These calculated values have been blurred a little, so none is exact.

For Y on Ge's site next to a vacancy of O in alpha-quartz GeO2 (P3121) (remark: a lower state of Y_Ge–v_O(+2) may be missing), approximate DFT-r2SCAN gives the trap level Et − Ev (2+/+) as about 0.17 eV.
The approximate DFT-r2SCAN value of the energy of the lowest-lying structure found with net charge -2 and pair distance 3.21 Å, referenced to the closest pair for a complex of substitutional Al on the Si site and substitutional C on the N site in sinoite (disilicon dinitride oxide) is about -0.72 eV.
Approximate DFT-r2SCAN predicts the trap level Et − Ev (+/3-) for a complex of substitutional F on the O site and the Ti vacancy in rutile (titanium dioxide) (remark: sensitive to the host's soft mode; the host may rearrange around F_O–v_Ti(+1); F_O–v_Ti can rearrange into a lower defect) to be 0.6 eV.
In this work, the metastable trap level Et − Ev (2+/+) for a complex of substitutional C on the Si site and the O vacancy in alpha-quartz silica (remark: C_Si–v_O(+2) may not be converged) at the approximate DFT-r2SCAN level is 3.04 eV.
Here the valence band offset (barrier for holes) for amorphous Ga0.6Hf0.4O1.03N0.44 on SiGe3 (remark: a learned potential made the glass; this method failed its lab check) is given by approximate r2SCAN with hybrid band edges as about 2.38 eV.
